Surrogate-model predictions

silica(101) [I$\bar{4}$2d] with a PtCoO$_2$(11$\bar{2}$0) overlayer by estimated r2SCAN+rVV10 (remark: this method failed a lab check: work of separation) => work of separation 2.1 J/m²
CsHgF$_3$(100) with a Ni$_3$Sn$_4$(001) overlayer by estimated r2SCAN+rVV10 (remark: this method failed a lab check: work of separation) => work of separation 1.68 J/m²
gallium antimonide (110) with a silicon(110) overlayer by estimated r2SCAN+rVV10 => work of separation 1.58 J/m²
CuAu$_3$(111) with a LaGa$_2$(0001) overlayer by estimated r2SCAN+rVV10 => work of separation 2.71 J/m²
gallium(II) sulfide (0001) with a PdCoO$_2$(0001) overlayer by estimated r2SCAN+rVV10 (remark: this method failed a lab check: work of separation) => work of separation 1.85 J/m²
Pd(001) on TiC(001) (rock salt structure) by estimated r2SCAN+rVV10 (remark: this method has passed no lab check, and failed one on pairs that react) => work of separation 2.92 J/m²
SiC$_2$N$_4$(111) with a hafnium(0001) overlayer by estimated r2SCAN+rVV10 (remark: this method failed a lab check: work of separation) => work of separation 2.59 J/m²
Mg$_4$Nb$_2$O$_9$(0001) with a lanthanum bromide (10$\bar{1}$0) overlayer by estimated r2SCAN+rVV10 => work of separation 0.38 J/m²